None of the values below was calculated or measured; each is a machine-learned estimate of what the named method would yield. Some random noise has been added.

The interface segregation energy (lowest-energy interface site minus semiconductor bulk site) for the iron interstitial at the silicon(110) face beneath a layer of cobalt monosilicide (FeSi type) (remark: an idealized interface), according to ML-predicted r2SCAN, is about -2.3 eV.
For the Ti-Ag pair (Ti_i–Ag_i) in germanium, ML-predicted HSE06 gives the binding energy (positive if they attract) (between neutral defects) as 0.7 eV.
ML-predicted r2SCAN+rVV10 | titanium(0001) bonded to BaO-terminated cubic perovskite-type barium zirconate (001) with hydrogen at a coverage of 0.58 ML in between (remark: this method failed a lab check: a work of adhesion's change between two substrates) | work of adhesion (energy per area to part the interface into relaxed surfaces, leaving the impurity where the energy is lower) | 1.2 J m-2
If ML-predicted r2SCAN+rVV10 is used for ruthenium(0001) on B-type pentoxide-type niobium pentoxide (111) with chromium at an areal density of 11.9 nm^-2 between them (remark: this method failed a lab check: a work of adhesion's change between two substrates), the resulting film-substrate work of separation (including relaxation, with the impurity remaining on the surface where it is more stable) is about 2.8 J m-2.
The ML-predicted r2SCAN functional places the segregation energy (minimum dopant energy over interface sites minus its energy within the semiconductor) for the hafnium interstitial at an interface site in the Nb4N5/silicon(001) stack (remark: an idealized interface) at -4.3 eV.
For a vacancy on the Mo sublattice and tantalum on the Mo sublattice on neighbouring sites in ML molybdenum diselenide, ML-predicted HSE06 gives the pair binding strength (energy by which the neutral pair lies below its separate neutral constituents) as 1.0 eV.
In the case of the aluminum-on-Si substitution at an interface site in the diplatinum silicide/silicon(111) stack (remark: an idealized interface), the solute segregation energy (energy with the dopant at its preferred interface site less that with it in the semiconductor) from ML-predicted r2SCAN is about -0.66 eV.
